Output of a DFT surrogate for materials that may not exist (not calculations).

C$_{14}$H$_{20}$N$_6$RhS$_4$ [P$\bar{1}$]; ML-r²SCAN+rVV10; m$_e$*: 16 m₀
TaLiO$_2$ [P6$_3$/mmc]; ML-r²SCAN+U; m$_e$*: 2.0 m₀
Mo$_2$Ga$_3$Al$_4$Mn$_3$O$_{18}$ [C2/c]; ML-r²SCAN+U; m$_e$*: 6 m₀
RhAsTe [P42mc]; ML-r²SCAN+rVV10; m$_e$*: 0.6 m₀
BiSb3Se6 [Pmc21]; ML-r²SCAN+rVV10; m$_e$*: 0.3 m₀
CuAl3Sb2Te2 [P-4m2]; ML-r2SCAN; m$_e$*: 0.4 m₀
tetragonal PtPbO4 [P-421c]; ML-r2SCAN; m$_e$*: 0.4 m₀
SbB [P6$_3$mc]; ML-r²SCAN+rVV10; m$_e$*: 0.3 m₀
Li2Mn3Cr2NiO10 [P4122]; ML-r²SCAN+U; m$_e$*: 2.1 m₀
Zn$_5$SCl$_4$ [I4$_1$/a]; ML-r²SCAN+rVV10; m$_e$*: 0.5 m₀
Ba$_2$ZnO$_6$H$_6$ [P2$_1$/c]; ML-r²SCAN+U; m$_e$*: 0.4 m₀
Mg$_6$GeI$_3$O$_{14}$ [P$\bar{1}$]; ML-r²SCAN+rVV10; m$_e$*: 2.5 m₀